A fitted model's guesses (not simulated directly)

ML-hybrid DFT (HSE06) predicts that orthorhombic SrCaMgSbP (130) (No. 36) (from the bulk band edges) has an electron affinity of 2.16 eV.
ML-hybrid DFT (HSE06) predicts that monoclinic Ag3Rh(AsO4)2 (110) (No. 12) (from the bulk band edges) has an electron affinity of 4.73 eV.
ML-hybrid DFT (HSE06) predicts that γ-Ca3(PO4)2 (0001) (from the bulk band edges) has an electron affinity of -1.63 eV.
ML-DFT (r2SCAN) gives tetragonal Mg3SrF8 (110) (No. 139) (from the bulk band edges) an electron affinity of 0.64 eV.